Surrogate-model predictions for real and hypothetical materials (not calculations):

Compound & Space group & Case & Method & Remark & Result \\
\hline
Mn3Ge & P4_2/nmc, tetragonal & - & ML-DFT (r2SCAN) & - & bulk modulus 83 GPa \\
MgBe7As2 & I4/mmm, tetragonal & interstitial beryllium diffusion, path: the easiest & ML-r2SCAN on a learned potential's paths & - & migration barrier 0.4 eV \\
SrHfO3/LaAl0.25Sc0.75O3 on NdScO3(001) & - & - & an ML model of a dielectric-dependent hybrid+SOC & this method failed a lab check & electron barrier from the first layer into the second 0.4 eV \\
TiPbO4 & Cmmm & - & ML-hybrid DFT (HSE06) & - & electronic permittivity 5.6 \\
amorphous Si89Mg6Al5 oxide & - & - & ML-r2SCAN+rVV10 & a learned potential made the glass & Young's modulus 71 GPa \\
Sr2Hf7O16 & R-3 & - & ML-DD-r2SCANH with spin-orbit coupling & - & predicted band gap 7.0 eV \\
VYI5 & P-1, triclinic & - & ML-r2SCAN+U+rVV10 & - & formation energy -1.2 eV/atom \\
Sn (100) deposited on NbC (001) & - & - & ML-r2SCAN+rVV10 & this method failed a lab check & work of separation 1.1 J/m² \\
hexagonal LiPd (10-11)/4H SiC (11-20) & - & - & ML-r2SCAN+rVV10 & this method failed a lab check & work of separation 2.6 J/m² \\
Ni2LiAs & Fm-3m, cubic & - & ML-DFT (r2SCAN) & - & resistivity at 300 K 19 μΩ cm \\
GaN (gallium nitride) & P6_3mc, hexagonal & aluminum-for-gallium substitution & ML-r2SCAN with HSE06 band edges & further charges may be stable & transition level above valence band (+1/0) 0.0 eV \\
P4/nmm CaHCl(001) on P63mc GaN(11-20) & - & - & ML-r2SCAN+rVV10 & this method failed a lab check & work of separation 0.5 J/m² \\
Ni3Ge on CdTe(001) & - & - & ML-DFT (r2SCAN) & - & interface energy 1.1 J/m² \\
amorphous Zn43Sn38Ge19 oxide & - & - & ML-r2SCAN+rVV10 & a learned potential made the glass & formation energy -1.7 eV/atom \\
In2Ag2La5 & Cmce, orthorhombic & - & ML-DFT (r2SCAN) & - & formation energy -0.4 eV/atom \\
a-SiO2/(Ac,Ti)O_x/a-HfO2 (Ac:Ti = 50:50 in the interlayer) & - & - & ML-DFT (r2SCAN) & a learned potential made the glass; this method failed a lab check; the HfO2 is largely crystalline & threshold shift -0.38 V \\
MoGa3InZn16O25 & C2/c, monoclinic & - & ML-hybrid DFT (HSE06) & - & predicted band gap 2.6 eV \\
Ni8Ca3SrSb8 & Ima2, orthorhombic & - & ML-hybrid DFT (HSE06) & - & predicted band gap 0.0 eV \\
amorphous Si74Mg22Y4 oxynitride with 17% N & - & - & ML-DFT (r2SCAN) & a learned potential made the glass & predicted gap with tail states 3.8 eV \\
FeGdSO6 & P-31c, trigonal & - & ML-hybrid DFT (HSE06) & - & predicted band gap 3.5 eV \\
NiGaF7 & P21/c & - & ML-r2SCAN+rVV10 & - & electron effective mass 5 m_e \\
film of tetragonal HfSiS (001) on trigonal CaMg2Bi2 (0001) & - & - & ML-r2SCAN+rVV10 with HSE06 band edges & this method failed a lab check & electron barrier 1.3 eV \\
Hf5Sn3/diamond (110) & - & - & ML-r2SCAN with HSE06 band edges & this method failed a lab check & electron barrier 4.3 eV \\
VOF3 (vanadium oxytrifluoride) & Cmc2_1, orthorhombic & - & ML-hybrid DFT (HSE06) & - & electronic permittivity 2.6 \\
Zr5CsN6 & P-3m1, trigonal & neutral vacant zirconium site, Zr-rich conditions & ML-DFT (r2SCAN) & - & formation energy 3.2 eV \\
K3Cl2F & Cmc2_1, orthorhombic & - & ML-DFT (r2SCAN) & - & electron effective mass 0.5 m_e \\
PuNiCeO6 & P-31c, trigonal & - & ML-r2SCAN+U & - & hole mass 6 m_e \\
amorphous La60Mg31Hf9 oxide & - & - & ML-r2SCAN+rVV10 & a learned potential made the glass & density 5.9 g/cm³ \\
amorphous aluminum lanthanum yttrium oxynitride (La/(Al+La+Y) = 0.24, Y/(Al+La+Y) = 0.18, N/(N+O) = 0.45) & - & - & ML-DFT (r2SCAN) & a learned potential made the glass & static dielectric constant 17 \\
film of γ′-Cu3Al (001) on X1-La2SiO5 (010) & - & - & ML-r2SCAN+rVV10 with HSE06 band edges & this method failed a lab check & electron barrier 2.4 eV \\
orthorhombic GdAlO3 (001)/orthorhombic Cs2P3 (111), coincidence cell 3 & - & - & ML-r2SCAN+rVV10 with HSE06 band edges & 4f levels left out & valence offset (film less substrate) -3.5 eV \\
LaC2/AlP (110) & - & - & ML-r2SCAN with HSE06 band edges & this method failed a lab check & electron barrier 0.6 eV \\